# A fitted model's guesses for known or invented materials (not simulated directly)

Q: What does ML-r2SCAN+U give for Rb₂CrF₅ (Pnma, #62) (remark: without LO-TO splitting)?
A: The highest Γ-point phonon frequency is 598 cm-1.

Q: What does ML-r²SCAN give for PaTa₂B₃O₁₂ (C2/c, #15) (remark: without LO-TO splitting)?
A: The highest Γ-point phonon frequency is 1056 cm-1.

Q: What does ML-r2SCAN+rVV10 give for CaMg3TiCd2TeSe7 (P-1) (remark: without LO-TO splitting)?
A: The highest Γ-point phonon frequency is 306 cm-1.

Task: estimate the ML-r²SCAN result for ScAuO₃ (Pbcm, #57) (remark: without LO-TO splitting).
Answer: highest Γ-point phonon frequency 700 cm-1

Q: What does ML-r2SCAN+rVV10 give for Cr₇TeO₁₆F₁₆ (Pmn2₁, #31) (remark: without LO-TO splitting)?
A: The highest Γ-point phonon frequency is 1151 cm-1.

Q: What does ML-r2SCAN+rVV10 give for ordered ScSb₀.₇₅As₀.₂₅ (Cmmm, #65) (remark: without LO-TO splitting)?
A: The highest Γ-point phonon frequency is 259 cm-1.

Task: estimate the ML-r²SCAN result for ordered MgTe₀.₇₅S₀.₂₅ (R3m, #160) (remark: without LO-TO splitting).
Answer: highest Γ-point phonon frequency 336 cm-1

Task: estimate the ML-r2SCAN+U result for Ba₂BiGaO₅ (Pbcm, #57) (remark: without LO-TO splitting).
Answer: highest Γ-point phonon frequency 722 cm-1

Task: estimate the ML-r²SCAN result for Cu2HgSiSe3O (Cm) (remark: without LO-TO splitting).
Answer: highest Γ-point phonon frequency 766 cm-1

Task: estimate the ML-r2SCAN+U result for BTeO₄ (P4/nbm, #125) (remark: without LO-TO splitting).
Answer: highest Γ-point phonon frequency 1180 cm-1

Q: What does ML-r2SCAN+rVV10 give for ThPtHg (P6̄m2, #187) (remark: without LO-TO splitting)?
A: The highest Γ-point phonon frequency is 142 cm-1.

Task: estimate the ML-PBEsol+U result for Ga₂TiO₅ (R32, #155) (remark: without LO-TO splitting).
Answer: highest Γ-point phonon frequency 779 cm-1